{"formula": "Ag3 Ba3 K1 Sc4 Se12 Sr1", "sg": "P-1", "xc": "ML-r2SCAN + SOC", "valence spin splitting [meV]": 0.00}
{"formula": "I1 In1 O6 Rb2", "sg": "Imm2", "xc": "ML-r2SCAN + SOC", "valence spin splitting [meV]": 0.03}
{"formula": "H5 Hg1 Rb3", "sg": "I4/mcm", "xc": "ML-r2SCAN + SOC", "valence spin splitting [meV]": 0.00}
{"formula": "C13H6CrO5", "sg": "Cm", "xc": "ML-r2SCAN + SOC", "valence spin splitting [meV]": 0.31}
{"formula": "Lu2 Mn1 O2 Se2", "sg": "P-4m2", "xc": "ML-r2SCAN + SOC", "valence spin splitting [meV]": 0.03}
{"formula": "Cs14Ba7CaHf7MoO31", "sg": "P1", "xc": "ML-r2SCAN + SOC", "valence spin splitting [meV]": 0.20}
{"formula": "As4 Fe2 O20 Sr1 W2", "sg": "P-1", "xc": "ML-r2SCAN + SOC", "valence spin splitting [meV]": 0.00}
{"formula": "C17H15NS3", "sg": "Pm", "xc": "ML-r2SCAN + SOC", "valence spin splitting [meV]": 0.01}
{"formula": "Cd1 Cl9 K1 Na2 Sn2", "sg": "C2", "xc": "ML-r2SCAN + SOC", "valence spin splitting [meV]": 0.66}
{"formula": "Al1 La1 N8 Se9 Sr18", "sg": "P1", "xc": "ML-r2SCAN + SOC", "valence spin splitting [meV]": 0.01}
{"formula": "Ca1 Ni1 O3", "sg": "P6_3/mmc", "xc": "ML-r2SCAN + SOC", "valence spin splitting [meV]": 0.00}
{"formula": "H15C9NO4", "sg": "P-1", "xc": "ML-r2SCAN + SOC", "valence spin splitting [meV]": 0.00}